A fitted model's guesses for real and hypothetical materials (not first-principles results)

OsLaB in P4/nmm, No. 129 by ML-r2SCAN meta-GGA → RMS Fermi velocity 3.17 ×10⁵ m/s
Ta5AlS8 in C2/m, No. 12 by ML-r2SCAN meta-GGA → reflectivity at 550 nm 37.5 %
Rh2MnCe3 in P4/mmm, No. 123 by ML-r2SCAN meta-GGA → Fermi-level DOS including spin-orbit effects 1.44 per eV per atom
Cr2MgO7 in P21, No. 4 by ML-r2SCAN meta-GGA → maximum longitudinal piezoelectric modulus e 0.19 C/m²
Cr23C6-type Ni23B6 by ML-r2SCAN meta-GGA → saturation magnetisation μ_0M_s 0.222 T
VMnMo6 in P4/mmm by ML-r2SCAN meta-GGA → largest local spin moment inside an integration sphere 3.17 Bohr magnetons
Cu2K4SbAs in Amm2, No. 38, calculated at 300 K by ML-r²SCAN+rVV10 → percentage contribution of four-phonon processes to the scattering of heat-carrying phonons 12.4
PtIr3Sr4 in P2/c, No. 13 by ML-r2SCAN meta-GGA → binding energy per atom relative to free atoms (SOC included) 4.34 eV/atom